{"compound": "Pb2ZnCuBr6", "space_group": "P1", "method": "ML-HSE", "predicted band gap [eV]": 2.8}